Values estimated by a neural network for possibly hypothetical materials

Within ML-r2SCAN with HSE06 band edges, a substitutional Pt impurity at the Sn site (Pt_{Sn}) in orthorhombic distrontium stannate (Sr2SnO4) (Cmce, no. 64) (remark: further charges may be stable) is found to have a (0/−) acceptor level above the valence band of 3.68 eV. An Ir vacancy defect (Vac_{Ir}) in orthorhombic IrSbP (P21212, no. 18) was studied in ML-hybrid DFT (HSE06) (remark: further charges may be stable), where its (0/−) acceptor level above the valence band equals 0.66 eV. Within ML-r2SCAN with HSE06 band edges, a substitutional Cl impurity at the O site (Cl_{O}) in monoclinic K6Si2O7 (P21/c, no. 14) (remark: further charges may be stable) is found to have a (0/−) acceptor level above the valence band of 4.37 eV. Within ML-hybrid DFT (HSE06), an O vacancy defect (Vac_{O}) in trigonal Mo2OS3 (P3m1, no. 156) (remark: further charges may be stable) is found to have a (0/−) acceptor level above the valence band of 1.07 eV.